# Output of a DFT surrogate for materials that may not exist (not simulated directly)

La3NiPd2Rh9 (P4/mmm) by ML-r²SCAN (remark: without LO-TO splitting) => highest zone-center phonon frequency 244 cm⁻¹
orthorhombic LiHfW3Si8N16 (Fddd) by ML-r²SCAN => shear modulus 74 GPa